Estimates, from a fitted model

For each compound: ML-estimated melting point [kelvin]; ML-estimated highest phonon frequency [cm^-1]
Cs2SnAs2S6, 793 393
AgCaF3, 1127 415
Sn5Mg4O11, 1486 670
EuMn2, 1173 228
AlO, 1923 710
Ta3Ce, 1923 206
Co5Ba, 1330 278
Tl2Ge2O5, 963 848
MgAgPSe4, 941 429
FeTa2, 2104 282
GaCe, 1457 171
AgMnN, 1291 530
Ni3Al5, 1578 366
Er5Al3, 1411 258
Nb3P, 2211 405
Al2Nb3, 2115 451
Si21Ru9Pt, 1754 485
SnBa2, 1337 114
Ba4O5, 1702 434
SrBr2O6, 776 827
CoKCl3, 735 308
TaC0.8836N0.0564 (Fm-3m, cubic), 3769 676
FeTl9Er3Cl21, 726 295
Tl9SbO6, 766 481
AsCl5, 248 470
NiMn2B4H18, 564 2661
Mo12Se4S13 (I-43m, cubic), 1427 426
SnCl4, 290 402
NaSiTlO3, 999 944
In9Fe8Tb26, 1194 186
AgAsPtSe2, 1018 268